Estimated by a model fitted to DFT

{"compound": "C15 PrMg2(110) with a bcc Li(110) overlayer", "method": "ML-predicted r2SCAN+rVV10", "W_sep [J/m2]": 1.31}
{"compound": "trigonal CaMg2Sb2(10-11) with a D88 Ti5Si3(10-11) overlayer", "method": "ML-predicted r2SCAN+rVV10", "remark": "this method failed a lab check: work of separation", "W_sep [J/m2]": 1.52}
{"compound": "orthorhombic PtGe(011) with a tetragonal MnAl(001) overlayer", "method": "ML-predicted r2SCAN+rVV10", "W_sep [J/m2]": 2.81}
{"compound": "hexagonal Nb3Te4(10-10) with an orthorhombic PdSi(011) overlayer", "method": "ML-predicted r2SCAN+rVV10", "W_sep [J/m2]": 1.52}
{"compound": "Fm-3m NbN(100) on P4/mmm MnAl(001)", "method": "ML-predicted r2SCAN+rVV10", "W_sep [J/m2]": 2.86}
{"compound": "cubic MgS(100) with a cubic LaAlO3(100) overlayer", "method": "ML-predicted r2SCAN+rVV10", "W_sep [J/m2]": 1.08}
{"compound": "scheelite CaWO4(101) with an orthorhombic TcP3(100) overlayer", "method": "ML-predicted r2SCAN+rVV10", "W_sep [J/m2]": 0.44}
{"compound": "CoAl(110) on B-ended MgB2(10−14) (aluminium diboride structure)", "method": "ML-predicted r2SCAN+rVV10", "remark": "this method has passed no lab check, and failed one on pairs that react", "W_sep [J/m2]": 2.52}
{"compound": "Zn(0001) on TaSi2(10−11)", "method": "ML-predicted r2SCAN+rVV10", "remark": "this method has passed no lab check, and failed one on pairs that react", "W_sep [J/m2]": 2.13}
{"compound": "bcc Li(111) with a cubic Ni3Ge(110) overlayer", "method": "ML-predicted r2SCAN+rVV10", "W_sep [J/m2]": 2.75}
{"compound": "Fm-3m Cu(110) on P6/mmm NbAu2(11-20)", "method": "ML-predicted r2SCAN+rVV10", "W_sep [J/m2]": 3.54}
{"compound": "cubic Rb2PtCl6(100) with a M'-GdTaO4(11-1) overlayer", "method": "ML-predicted r2SCAN+rVV10", "W_sep [J/m2]": 0.28}
{"compound": "tetragonal SmSF(001) with a cubic TbHg(111) overlayer", "method": "ML-predicted r2SCAN+rVV10", "remark": "this method failed a lab check: work of separation", "W_sep [J/m2]": 2.06}
{"compound": "tetragonal BaCu2O2(100) with a cubic ScAl3(111) overlayer", "method": "ML-predicted r2SCAN+rVV10", "remark": "this method failed a lab check: work of separation", "W_sep [J/m2]": 1.61}
{"compound": "V(110) on BaSO4(100)", "method": "ML-predicted r2SCAN+rVV10", "remark": "this method failed a lab check: a work of adhesion's change between two substrates", "W_sep [J/m2]": 0.97}
{"compound": "R-3m PdCoO2(0001) on P63/mmc Na3P(0001)", "method": "ML-predicted r2SCAN+rVV10", "remark": "this method failed a lab check: work of separation", "W_sep [J/m2]": 2.35}
{"compound": "fcc Pb(111) with a tetragonal ZrH2(101) overlayer", "method": "ML-predicted r2SCAN+rVV10", "W_sep [J/m2]": 1.41}
{"compound": "tetragonal WSi2(101) with a cubic YIr2(110) overlayer", "method": "ML-predicted r2SCAN+rVV10", "W_sep [J/m2]": 4.29}
{"compound": "hexagonal YCu5(11-21) with a hexagonal WN(10-10) overlayer", "method": "ML-predicted r2SCAN+rVV10", "W_sep [J/m2]": 2.45}
{"compound": "orthorhombic PtGe2(110) with a tetragonal YSi2(001) overlayer", "method": "ML-predicted r2SCAN+rVV10", "W_sep [J/m2]": 1.72}
{"compound": "L21 Co2FeGa(111) with a cubic Laves phase ScNi2(100) overlayer", "method": "ML-predicted r2SCAN+rVV10", "W_sep [J/m2]": 4.66}
{"compound": "cubic Mo3Ga(100) with a hexagonal Nb3Se4(10-10) overlayer", "method": "ML-predicted r2SCAN+rVV10", "W_sep [J/m2]": 2.28}
{"compound": "tetragonal BaWO4(001) with a rhombohedral NaLuS2(10-14) overlayer", "method": "ML-predicted r2SCAN+rVV10", "W_sep [J/m2]": 0.92}
{"compound": "Cmcm ScSi(111) on P6/mmm TaB2(10-11)", "method": "ML-predicted r2SCAN+rVV10", "W_sep [J/m2]": 2.69}